| Compound | Space group | Functional | Valence-band spin splitting [meV] |
|---|---|---|---|
| NaCdPO4 | I-42d | ML-r2SCAN + SOC | 0.04 |
| ordered FrBa<sub>0.5</sub>Sr<sub>0.5</sub>LiS<sub>2</sub> | Imm2 | ML-r2SCAN + SOC | 0.20 |
| Mg<sub>4</sub>OF<sub>6</sub> | P4<sub>2</sub>/nmc | ML-r2SCAN + SOC | 0.00 |
| YTl<sub>2</sub>RbCl<sub>6</sub> | P2<sub>1</sub>/c | ML-r2SCAN + SOC | 0.00 |
| BaSO4 | P21/c | ML-r2SCAN + SOC | 0.00 |
| Ta<sub>3</sub>Ge<sub>8</sub>As<sub>2</sub>O<sub>25</sub> | Cm | ML-r2SCAN + SOC | 0.96 |
| Nd<sub>2</sub>S<sub>3</sub> | I4<sub>1</sub>md | ML-r2SCAN + SOC | 0.01 |
| P10Cl9N3 | P-1 | ML-r2SCAN + SOC | 0.00 |
| CdFrNaH<sub>4</sub> | Cmcm | ML-r2SCAN + SOC | 0.00 |
| Be<sub>4</sub>Ca<sub>2</sub>Cs<sub>3</sub>As<sub>4</sub>P | P2<sub>1</sub>2<sub>1</sub>2<sub>1</sub> | ML-r2SCAN + SOC | 0.08 |
| LiW<sub>2</sub>O<sub>9</sub>As | Pmmn | ML-r2SCAN + SOC | 0.00 |
| BGaO3 | I4/mcm | ML-r2SCAN + SOC | 0.00 |
| SnZnAg<sub>2</sub>Te<sub>3</sub>S | Cm | ML-r2SCAN + SOC | 52.68 |
| PdF2-type ZnF<sub>2</sub> | - | ML-r2SCAN + SOC | 0.00 |
| BaSr5Mg2Nb4O18 | Cc | ML-r2SCAN + SOC | 0.03 |
| PbF<sub>4</sub> | P2/c | ML-r2SCAN + SOC | 0.00 |
| Ti16H28N2NiO10S4 | P-1 | ML-r2SCAN + SOC | 0.00 |
| MgBaGe<sub>3</sub>Se<sub>7</sub> | Cm | ML-r2SCAN + SOC | 13.99 |
| ScAcCa<sub>2</sub>O<sub>6</sub> | R3 | ML-r2SCAN + SOC | 24.75 |
| CdTl<sub>2</sub>GeS<sub>4</sub> | I-42m | ML-r2SCAN + SOC | 0.00 |
| SnCu<sub>2</sub>Ti<sub>2</sub>O<sub>8</sub> | Pbam | ML-r2SCAN + SOC | 0.00 |
| Si<sub>3</sub>P<sub>3</sub>H<sub>5</sub>O<sub>8</sub> | Cmc2<sub>1</sub> | ML-r2SCAN + SOC | 0.05 |
| Mg<sub>3</sub>AsP | P2<sub>1</sub>/m | ML-r2SCAN + SOC | 0.00 |
| Rb<sub>2</sub>GeO<sub>2</sub>Se | P2/c | ML-r2SCAN + SOC | 0.00 |
| AgTl<sub>2</sub>Be<sub>2</sub>Rb<sub>3</sub>Cl<sub>9</sub> | P2<sub>1</sub> | ML-r2SCAN + SOC | 4.61 |
| ordered Cs<sub>0.25</sub>Li<sub>0.75</sub>RaF<sub>3</sub> | Pm-3m | ML-r2SCAN + SOC | 0.00 |
| Ca<sub>3</sub>B<sub>2</sub>P<sub>4</sub> | C2/m | ML-r2SCAN + SOC | 0.00 |
| InCPO<sub>3</sub>F<sub>3</sub> | P-1 | ML-r2SCAN + SOC | 0.00 |
| IrSiTe | P2<sub>1</sub>/c | ML-r2SCAN + SOC | 0.00 |
| KLiSnBr6 | P312 | ML-r2SCAN + SOC | 15.38 |
| CsSeI<sub>3</sub> | P4/mbm | ML-r2SCAN + SOC | 0.00 |
| C6H5BrN2O2 | P-1 | ML-r2SCAN + SOC | 0.00 |